Crystal, Space group, System, Functional, Remark, Result
Ba5Ga6O14, P21/c, "neutral O vacancy, O-rich", ML-r²SCAN, -, formation energy 4.14 eV
ordered Ga0.25Al0.75N, Pmn21, Si-for-Al substitution (Si_Al), ML-DD-RSH-CAM, further charges may be stable, transition level above valence band (+1/0) 5.75 eV
Si-terminated La2SiO5(010)/Bi(0001) interface, -, -, ML-r2SCAN+rVV10 with HSE06 band edges, -, electron barrier 2.64 eV
TbInSiO5, P-1, at 300 K, ML-r²SCAN, -, isotopically pure lattice thermal conductivity 4.1 W/(m K)
tetragonal CdZnTe2(100) [zincblende (110)]/tetragonal Co2B(110), -, -, ML-r2SCAN+rVV10, this method failed a lab check, work of separation 2.04 J/m²
V3NiGa2C, Fd-3m, -, ML-r²SCAN, -, formation energy -0.48 eV/atom
Tl2La2PbS6, C2/m, -, ML-r2SCAN+rVV10, -, formation energy -1.37 eV/atom
Mg13Ga3, Pmm2, -, ML-r²SCAN, -, predicted band gap 0.00 eV
LiNb3O8, Cm, -, ML-r²SCAN, -, static dielectric constant 25.5
KSrRh3LaBi4 (211), I4mm, -, ML-r2SCAN+rVV10, -, work function 3.52 eV
a-Se0.69In0.18Sb0.13, -, -, ML-r²SCAN, a learned potential made the glass, static dielectric constant 21.2
SrCaSe2S2O2, C2/m, -, ML-r2SCAN+rVV10, -, hole mass 1.10 m_e
single-layer MoSi2N4 on a TiTe2 electrode, -, -, ML-r2SCAN+rVV10, -, unrelaxed work of separation 0.28 J/m²
CdIn3AsSe4, P1, -, ML-r²SCAN, -, formation energy -0.65 eV/atom
single-layer ZrS2 on a NbSe2 electrode, -, -, ML-r2SCAN+rVV10, -, unrelaxed work of separation 0.25 J/m²
ZnF2(100)/Y(0001) interface, -, -, ML-r2SCAN+rVV10 with HSE06 band edges, -, electron barrier 0.70 eV